ML-r2SCAN+rVV10 gives ML ZrS3 on a HfSiS electrode an energy per unit area to separate the interface into unrelaxed slabs of 0.31 J m⁻².
ML-r²SCAN gives Na2PdF6 (space group No. 136) (remark: without LO-TO splitting) a highest optical phonon frequency at Γ of 608 cm⁻¹.
an ML model of a dielectric-dependent hybrid + spin-orbit coupling gives a KTaO3/PbZrxHf1−xO3 (x = 0.75) heterostructure on a (001) KTaO3 substrate (remark: this method failed a lab check) a conduction band offset ΔEc (positive if lower in KTaO3) of 0.21 eV.
ML-r²SCAN predicts that Ti0.71Al0.29OxNy glass (N/(N+O) = 0.5) (remark: a learned potential made the glass) has a zero-frequency dielectric constant of 27.1.